In place of calculations or measurements, all entries below give a machine-learned model's estimate of what the named method would yield. Some random noise has been added.

Entry for the Zr interstitial at the junction of Sc and Si(001) (remark: an idealized interface): ML-estimated r2SCAN dopant segregation energy = -1.5 eV.
For one Mg atom in place of a host Ge atom at the interface of Ge(110) with an overlayer of ZrGe2 (remark: an idealized interface), the ML-estimated r2SCAN energy of segregation (dopant at the optimal interface site minus dopant in the semiconductor) is about -1.5 eV.
Note that the ML-estimated r2SCAN dopant segregation energy for an extra Cl atom between lattice sites placed at the Nb3Ir-on-Si(111) interface (remark: an idealized interface) is -1.6 eV.
Here the interfacial segregation energy (energy at the preferred interface site, taking the semiconductor interior as zero) for interstitial Mn at the interface of Lu on Si(110) (remark: an idealized interface) is given by ML-estimated r2SCAN as -2.4 eV.
The ML-estimated r2SCAN value of the dopant segregation energy for the In-on-Ge substitution at the interface of IrGe (MnP type) on Ge(110) (remark: an idealized interface) is -0.8 eV.
The ML-estimated r2SCAN result for the solute segregation energy (energy with the dopant at its preferred interface site less that with it in the semiconductor) of Ga occupying one Si site at an interface site in the AuSn/Si(110) stack (remark: an idealized interface) is about -0.6 eV.
The table lists the ML-estimated r2SCAN segregation energy (final minus initial energy as the dopant leaves the semiconductor interior for the best interface site) for one B atom in place of a host Si atom at an interface site in the Be5Au (relaxed from COD 1510596)/Si(110) stack (remark: an idealized interface) as about -1.08 eV.
Within ML-estimated r2SCAN, the interfacial segregation energy (energy at the preferred interface site, taking the semiconductor interior as zero) for an interface between LaZn4 and Si(001) containing Ge at a site normally held by Si (remark: an idealized interface) comes to -0.08 eV.
